ML-r2SCAN+rVV10 predicts that amorphous Zn59Al19In16Ga6 oxide (remark: a learned potential made the glass) has a Young's modulus of 101 GPa.
ML-r2SCAN+rVV10 gives Ga$_{14}$Sb$_{52}$Te$_{34}$ glass (remark: a learned potential made the glass) a Young's modulus of 29.2 GPa.
ML-r2SCAN+rVV10 gives (Al$_{2}$O$_{3}$)$_{0.64}$(Ta$_{2}$O$_{5}$)$_{0.31}$(P$_{2}$O$_{5}$)$_{0.05}$ glass (remark: a learned potential made the glass) a Young's modulus of 121 GPa.
ML-r2SCAN+rVV10 gives amorphous Zn82Si18 oxynitride with 50% N (remark: a learned potential made the glass) a Young's modulus of 110 GPa.
ML-r2SCAN+rVV10 predicts that (Al$_{2}$O$_{3}$)$_{0.739}$(BaO)$_{0.261}$ glass (remark: a learned potential made the glass) has a Young's modulus of 109 GPa.
ML-r2SCAN+rVV10 gives Si$_{81}$H$_{19}$ glass (at.%, ρ = 2.263 g/cm³) (remark: a learned potential made the glass) a Young's modulus of 101 GPa.
ML-r2SCAN+rVV10 gives Si$_{6}$Te$_{17}$Se$_{77}$ glass (remark: a learned potential made the glass) a Young's modulus of 13.4 GPa.
ML-r2SCAN+rVV10 gives amorphous Hf96Ti4 oxide (remark: a learned potential made the glass) a Young's modulus of 150 GPa.
ML-r2SCAN+rVV10 gives amorphous Ta45Ba34Hf21 oxide (remark: a learned potential made the glass) a Young's modulus of 69 GPa.
ML-r2SCAN+rVV10 gives (WO$_{3}$)$_{0.746}$(Na$_{2}$O)$_{0.13}$(SiO$_{2}$)$_{0.124}$ glass (remark: a learned potential made the glass) a Young's modulus of 35.3 GPa.
ML-r2SCAN+rVV10 gives amorphous Hf77Al9Zr7Ti7 oxide (remark: a learned potential made the glass) a Young's modulus of 148 GPa.
ML-r2SCAN+rVV10 predicts that (Al$_{2}$O$_{3}$)$_{0.389}$(SiO$_{2}$)$_{0.375}$(MgO)$_{0.236}$ glass (remark: a learned potential made the glass) has a Young's modulus of 118 GPa.